Approximate values: calculated results with some random noise added.

Applied to substitutional C on Ge or Si sites at the Si0.5Ge0.5/Si(001) interface (1.69×10¹⁴ cm⁻²) (remark: the alloy is an ordered stand-in), approximate hybrid DFT (HSE06) gives the band line-up shift (Si0.5Ge0.5 minus Si) as about 0.01 eV.
System: the In0.25Ga0.75N/GaN(0001) heterostructure with an interfacial N atom replaced by As (2.85×10¹⁴ cm⁻²); functional: approximate hybrid DFT (HSE06); change in the band offsets of In0.25Ga0.75N relative to GaN: -0.12 eV.
Within approximate DFT (r2SCAN), the change in the band offsets of Al0.25Ga0.75As relative to GaAs for the Al0.25Ga0.75As/GaAs(001) heterostructure with an interfacial As atom replaced by N (0.78×10¹⁴ cm⁻²) comes to 0.0 eV.
Density functional theory with approximate DFT (r2SCAN) puts the change in the band offsets of In0.25Ga0.75N relative to GaN for scandium sitting on gallium or indium sites where the In0.25Ga0.75N layer meets the underlying GaN(0001) (2.85×10¹⁴ cm⁻²) (remark: a nearly equal site gives another shift) at 0.12 eV.
The change in the band-edge discontinuities (Ge side minus Si side) that approximate DFT (r2SCAN) assigns to C substituting for Ge or Si at the Ge/Si(001) heterointerface (0.84×10¹⁴ cm⁻²) is 0.0 eV.
Note on O as an interstitial at the interface of Si0.5Ge0.5 on Ge(001) (1.55×10¹⁴ per cm²) (remark: the alloy is an ordered stand-in): band line-up shift (Si0.5Ge0.5 minus Ge) with approximate hybrid DFT (HSE06) is 0.04 eV.
Result for iron sitting on gallium or indium sites where the In0.25Ga0.75N layer meets the underlying GaN(0001) (2.85×10¹⁴ cm⁻²) (remark: a nearly equal site gives another shift), approximate DFT (r2SCAN) level, change in the band offsets of In0.25Ga0.75N relative to GaN: -0.01 eV.
For the change in the band offsets of In0.5Ga0.5As relative to InP of antimony sitting on arsenic or phosphorus sites where the In0.5Ga0.5As layer meets the underlying InP(001) (0.72×10¹⁴ cm⁻²), approximate DFT (r2SCAN) yields 0.00 eV.
Checked the approximate DFT (r2SCAN) change in the band offsets of In0.5Al0.5As relative to In0.5Ga0.5As for B_Al, B_Ga or B_In at the In0.5Al0.5As/In0.5Ga0.5As(001) interface (1.44×10¹⁴ cm⁻²) and got about 0.0 eV.
In approximate hybrid DFT (HSE06), the change in the band offsets of Al0.25Ga0.75As relative to GaAs associated with iron sitting on aluminum or gallium sites where the Al0.25Ga0.75As layer meets the underlying GaAs(001) (1.56×10¹⁴ cm⁻²) is about 0.01 eV.
If approximate DFT (r2SCAN) is used for scandium sitting on gallium or indium sites where the In0.25Ga0.75As layer meets the underlying GaAs(001) (0.78×10¹⁴ cm⁻²), the resulting change in the band offsets of In0.25Ga0.75As relative to GaAs is -0.01 eV.
The change in the band offsets of In0.5Al0.5P relative to In0.5Ga0.5P obtained with approximate hybrid DFT (HSE06) for Fe_Al, Fe_Ga or Fe_In at the In0.5Al0.5P/In0.5Ga0.5P(001) interface (1.55×10¹⁴ cm⁻²) is 0.00 eV.
We consider indium sitting on aluminum or gallium sites where the AlAs layer meets the underlying GaAs(001) (1.56×10¹⁴ cm⁻²), for which the approximate DFT (r2SCAN) change in the band offsets of AlAs relative to GaAs is 0.01 eV.
For Sc in place of Al or Ga at the interface of AlN on GaN(0001) (2.85×10¹⁴ per cm²), the change in the band offsets of AlN relative to GaN expected from approximate hybrid DFT (HSE06) is -0.03 eV.
Approximate DFT (r2SCAN) predicts the change in the band offsets of In0.5Al0.5P relative to In0.5Ga0.5P for Sb in place of P at the interface of In0.5Al0.5P on In0.5Ga0.5P(001) (1.55×10¹⁴ per cm²) to be about 0.00 eV.
